Values estimated by a neural network

Within ML-HSE06 with spin–orbit coupling, an In<sub>0.0625</sub>Ga<sub>0.9375</sub>Sb/In<sub>0.5</sub>Al<sub>0.5</sub>As heterostructure on a (001) GaSb substrate (remark: this method failed a lab check) is found to have a hole barrier from the first layer into the second layer of 0.72 eV. an In<sub>0.625</sub>Ga<sub>0.375</sub>As<sub>0.9375</sub>P<sub>0.0625</sub>/MgS heterostructure on a (001) InP substrate was studied in ML-HSE06 with spin–orbit coupling (remark: this method failed a lab check), where its hole barrier from the first layer into the second layer equals 2.22 eV. Within ML-HSE06 with spin–orbit coupling, an In<sub>0.125</sub>Ga<sub>0.875</sub>As/In<sub>0.5</sub>Ga<sub>0.5</sub>As heterostructure on a (001) GaAs substrate (remark: this method failed a lab check) is found to have a hole barrier from the first layer into the second layer of -0.12 eV. an AlSb/In<sub>0.0625</sub>Al<sub>0.9375</sub>As<sub>0.625</sub>Sb<sub>0.375</sub> heterostructure on a (001) InAs<sub>0.9375</sub>Sb<sub>0.0625</sub> substrate was studied in ML-HSE06 with spin–orbit coupling (remark: this method failed a lab check), where its hole barrier from the first layer into the second layer equals 0.15 eV. an In<sub>0.375</sub>Ga<sub>0.625</sub>As<sub>0.4375</sub>Sb<sub>0.5625</sub>/InAs<sub>0.125</sub>P<sub>0.875</sub> heterostructure on a (001) InP substrate was studied in ML-HSE06 with spin–orbit coupling (remark: this method failed a lab check), where its hole barrier from the first layer into the second layer equals 0.95 eV. an In<sub>0.1875</sub>Al<sub>0.5</sub>Ga<sub>0.3125</sub>N/AlN heterostructure on a (0001) GaN substrate was studied in ML-HSE06 with spin–orbit coupling (remark: this method failed a lab check), where its hole barrier from the first layer into the second layer equals 0.39 eV. a Ge<sub>0.875</sub>Sn<sub>0.125</sub>/Si<sub>0.625</sub>Ge<sub>0.375</sub> heterostructure on a (001) Si<sub>0.59</sub>Ge<sub>0.41</sub> substrate was studied in ML-HSE06 with spin–orbit coupling (remark: this method failed a lab check), where its hole barrier from the first layer into the second layer equals 0.90 eV. Within ML-HSE06 with spin–orbit coupling, an Al<sub>0.0625</sub>Ga<sub>0.9375</sub>As/Zn<sub>0.6875</sub>Cd<sub>0.3125</sub>S heterostructure on a (001) Zn<sub>0.6875</sub>Cd<sub>0.3125</sub>S substrate (remark: this method failed a lab check) is found to have a hole barrier from the first layer into the second layer of 1.59 eV.